Predictions of a model fitted to DFT for possibly hypothetical materials (not simulated directly):

We ran ML-DFT (r2SCAN) on Zr4Ti2Zn3C3 [Cmmm] and found that its Drude plasma frequency is 2.64 eV. When YNiCu [Pmma, orthorhombic] is calculated with ML-DFT (r2SCAN), the Drude plasma frequency is 4.07 eV. We ran ML-r2SCAN+rVV10 on Gd4IrTe3 [P21/m, monoclinic] and found that its Drude plasma frequency is 1.88 eV. We ran ML-DFT (r2SCAN) on La5Y9Zn14Pt6Au [I4/mmm, tetragonal] and found that its Drude plasma frequency is 2.70 eV. We ran ML-DFT (r2SCAN) on YPd5Ge [P4/mmm, tetragonal] and found that its Drude plasma frequency is 4.07 eV. We ran ML-DFT (r2SCAN) on TiNiCoZn [Pmmm, orthorhombic] and found that its Drude plasma frequency is 3.73 eV. When FeCoPt4 [P4mm, tetragonal] is calculated with ML-DFT (r2SCAN), the Drude plasma frequency is 6.40 eV. We ran ML-DFT (r2SCAN) on LaMg2BiPd9 [Cmm2, orthorhombic] and found that its Drude plasma frequency is 3.12 eV. We ran ML-DFT (r2SCAN) on Cs2BaZn3F12 [R-3m] and found that its Drude plasma frequency is 1.14 eV. We ran ML-DFT (r2SCAN) on YGeAs5Ru [Fdd2, orthorhombic] and found that its Drude plasma frequency is 1.34 eV. We ran ML-DFT (r2SCAN) on Ba2Pt4Ga3Sb [P-4m2, tetragonal] and found that its Drude plasma frequency is 3.94 eV. When HgGe2Bi2 [P21/m, monoclinic] is calculated with ML-r2SCAN+rVV10, the Drude plasma frequency is 3.85 eV. We ran ML-DFT (r2SCAN) on Ni4Al [I4/m, tetragonal] and found that its Drude plasma frequency is 4.87 eV. We ran ML-DFT (r2SCAN) on MnGa2Ag2Ir3 [R-3m] and found that its Drude plasma frequency is 4.26 eV. When Sr2Pt4AuSi3 [P-4m2, tetragonal] is calculated with ML-DFT (r2SCAN), the Drude plasma frequency is 4.67 eV. We ran ML-DFT (r2SCAN) on La3Mg4Zn2 [Pmmm, orthorhombic] and found that its Drude plasma frequency is 2.87 eV.